Neither calculated nor measured, every value below is a machine-learned model's estimate of what the named method would find. Some random noise has been added.

The estimated HSE06 binding energy (positive if they attract) (between neutral defects) for the (Ta_Ge + Mo_i) complex in Ge is about 1.6 eV.
The estimated HSE06 data give the pairing energy (> 0 is attractive) for neutral pair from neutral constituents for a Br–Na defect pair (BrGe–NaGe) in zinc-blende SiGe (an ordered alloy) as 3.0 eV.
Estimated r2SCAN predicts the interfacial work of separation for Sb (0001) deposited over 1.1e15 atoms/cm² of fluorine on Hf-terminated aluminium diboride-type HfB2 (0001) (remark: not checked against measurements) to be 0.1 J m-2.
Estimated HSE06 | Se substituting for Si neighboring O in an interstitial position in zinc-blende SiGe (alloy with ordered site occupancy) | association energy (positive if bound) for neutral defects | 0.6 eV
Within estimated r2SCAN, the best-site segregation energy (interface minus semiconductor interior) for one magnesium atom in place of a host Si atom at the interface of Sc3Si5 (AlB2 type with ordered vacancies) on SiGe (100) (remark: an idealized interface) comes to -1.8 eV.
System: an interstitial zirconium atom at the interface between a-SrO and SiGe (100) (remark: an idealized interface; a learned potential made the glass); functional: estimated r2SCAN; dopant segregation energy (positive if the dopant prefers the semiconductor interior to every interface site): about -3.3 eV.
Result for Co (0001) in contact with rock salt-type BaO (001) across an interface containing 0.47 ML of chlorine (remark: this method failed a lab check: a work of adhesion's change between two substrates), estimated r²SCAN+rVV10 level, work of separation: about 0.6 J m-2.
